Estimated by a model fitted to DFT

Crystal; Space group; Case; Method; Remark; Result
2H-tungsten(IV) sulfide; P63/mmc; Re_W-Cu_i associate; ML-estimated HSE; shallow levels aren't counted; transition level above valence band (+1/0) 0.73 eV
h-boron nitride; -; Nb_B-W_B associate; surrogate HSE; shallow levels aren't counted; transition level above valence band (+3/+2) 0.81 eV
diamond cubic elemental silicon; Fd-3m; substitutional In impurity adjacent to interstitial vanadium; surrogate HSE; shallow levels aren't counted; transition level above valence band (+1/0) 0.85 eV
zinc telluride; F-43m; H_i-O_i associate; surrogate HSE; shallow levels aren't counted; transition level above valence band (+1/-1) 1.22 eV